# Values estimated by a neural network for materials that may not exist (not first-principles results)

At the ML-r²SCAN+rVV10 with HSE06 band edges level, a film of orthorhombic RuB2(001) on zinc-blende BeTe(110) (remark: this method failed a lab check) shows an n-type Schottky barrier height of 1.56 eV. At the ML-DFT (r2SCAN) level, a neutral Mo vacancy (V(Mo)) in Cs3Mo2N5 in I4_1 (Mo-rich) shows an E_form of 6.18 eV. According to ML-hybrid DFT (HSE06), LaHfTaTe6 in P212121 (remark: without LO-TO splitting) has a top zone-centre optical mode of 200 cm⁻¹. At the ML model of the study of adsorption in HSE06 (starting from r²SCAN's structures) level, the (0001) surface of Pd6AuSb in P-6m2 shows a ΔE_H* (HSE06) of -0.71 eV.